amorphous Hf0.84Zr0.16O1.58N0.28; ML-r2SCAN with HSE06's shift (remark: a learned potential made the glass; this method failed a lab check); predicted Tauc gap energy ET 4.0 eV
rhombohedral ordered Ga0.5Al0.5F3 (R-3), tellurium-on-fluorine substitution (TeF), Δμ at the growth limit of lowest defect ΔHf; ML-r2SCAN with HSE06 band edges (remark: further charges may be stable); formation energy for EF in the middle of the band gap 3.3 eV